Estimated by a model fitted to DFT

We ran surrogate r2SCAN on Cr migration by the interstitial mechanism in WSe2 (P63/mmc) (bulk 2H, charge +1) and found that its hopping barrier for long-range diffusion is 0.9 eV.

When interstitial P in the +3 charge state in Al2O3 (θ-phase) is calculated with ML-estimated HSE06, the diffusion barrier is 1.93 eV.